Estimates, from a fitted model

Columns: ML-estimated highest optical mode frequency [cm^-1]; ML-estimated incompressibility [GPa]; ML-estimated thermal conductivity k [W/(cm K)]
SrIN (P4/nmm), 1219 28.8 0.0162
NaCBrO, 1756 14.2 0.0172
LiCs3H4, 810 9.4 0.0125
CoGeRuF8, 666 40.9 0.0199
CoBaOSe, 536 56 0.0195
CeKPdHf2, 200 39.4 0.074
CoMn2O4, 666 172 0.052
Pb2O6, 862 68 0.0375